| compound | symmetry | functional | incompressibility [GPa] |
|---|---|---|---|
| CrLiS2 | Fd-3m | ML-r2SCAN+rVV10 | 71 |